Properties predicted by machine learning for materials that may not exist (not simulated directly):

With ML-r2SCAN and r2SCAN+rVV10, we obtain for Cu2TeS3 (space group Cc) a static permittivity of 14.3.
Calculations on Rh2AlLiO5 (space group C2/c) with ML-r2SCAN meta-GGA yield a static permittivity of 11.5.
Calculations on Cu2WO6 (space group P1) with ML-r2SCAN+U and HSE06 yield a static permittivity of 17.5.
Calculations on Mg2PN3 (space group Pm) with ML-HSEsol yield a static permittivity of 8.7.
Calculations on Zn4Al4As4SeS3 (space group P-4m2) with ML-r2SCAN meta-GGA yield a static permittivity of 9.7.
With ML-r2SCAN meta-GGA, we obtain for AgZn2InSe4 (space group I-4) a static permittivity of 10.5.
With ML-PBE0, we obtain for MgSiO3 (magnesium metasilicate) (space group P-1) a static permittivity of 6.44.
With ML-r2SCAN meta-GGA, we obtain for Sc2SeO6 (space group P321) a static permittivity of 16.0.
Calculations on RuFr2O2F4 (space group Pna2_1) with ML-r2SCAN meta-GGA yield a static permittivity of 6.9.
With ML-r2SCAN meta-GGA, we obtain for Cd2TlCs2F7 (space group Imma) a static permittivity of 13.4.
Calculations on MoCs2F6 (space group P-3m1) with ML-r2SCAN+U and HSE06 yield a static permittivity of 6.48.
Calculations on Cu2Ga4MgLa4Se14 (space group P-1) with ML-r2SCAN+rVV10 yield a static permittivity of 16.4.
With ML-r2SCAN and r2SCAN+rVV10, we obtain for SiS (silicon(II) sulfide) (space group C2/c) a static permittivity of 8.1.
Calculations on PbFeMgSrO4 (space group P-42_1m) with ML-r2SCAN+U and HSE06 yield a static permittivity of 22.1.
With ML-r2SCAN meta-GGA, we obtain for YLi6Sb3 (space group R-3m) a static permittivity of 24.9.
With ML-r2SCAN meta-GGA, we obtain for V5Cs3O14 (space group P31m) a static permittivity of 14.2.
With ML-r2SCAN meta-GGA, we obtain for Ba2Ge2As3N (space group C2) a static permittivity of 17.3.
With ML-r2SCAN meta-GGA, we obtain for BaCa2F8 (space group C2) a static permittivity of 12.3.
Calculations on BaLaFeTiO6 (space group Pc) with ML-r2SCAN+U and HSE06 yield a static permittivity of 54.2.
With ML-r2SCAN meta-GGA, we obtain for BaY2F8 (BYF) (space group C2/m) a static permittivity of 10.1.
With ML-r2SCAN+U and HSE06, we obtain for TaPuNa2Ba2O8 (space group Pbam) a static permittivity of 18.6.
Calculations on BaMnO2I (space group Cmcm) with ML-r2SCAN+U, with HSE06's ε∞ yield a static permittivity of 9.2.
With ML-r2SCAN meta-GGA, we obtain for PtBa3Sb2 (space group Pnma) a static permittivity of 21.0.
With ML-r2SCAN+U+rVV10 and HSE06, we obtain for PbRb4Br6 (space group R-3c) a static permittivity of 6.9.